Surrogate-model predictions

Formula; Symmetry; System; Functional; Remark; Result
zinc-blende BN; -; Ta on the B sublattice and the B vacancy side by side; ML-estimated HSE06; shallow levels aren't counted; -1/-2 charge-state transition energy above the VBM 4.74 eV
wurtzite BeO; -; Mo on Be's site next to Zr on Be's site; surrogate HSE06; -; binding energy (positive if they attract) (between neutral defects) 1.78 eV
cubic BAs; F-43m; sodium replacing a boron atom beside a Cu_B substitution; ML-predicted HSE06; shallow levels aren't counted; ε(-2/-3) measured down from the conduction band edge 0.28 eV
wurtzite AlN; -; Sn substituting for Al paired with a Ti atom occupying an Al site; ML-predicted HSE06; shallow levels aren't counted; transition level above valence band (+1/0) 4.14 eV